Surrogate-model predictions

formula & method & ideal work of separation (W$_{sep}$) [J m-2] \\
\hline
cubic ZnGa$_2$O$_4$(110) on a half-Heusler LiAlSi(110) substrate & ML-estimated r²SCAN+rVV10 & 1.99 \\